Learned estimates of DFT results for known or invented materials

Calculations on SrSb2O5 (P21/c) with ML-hybrid DFT (HSE06) yield a predicted band gap with spin-orbit coupling of 3.49 eV.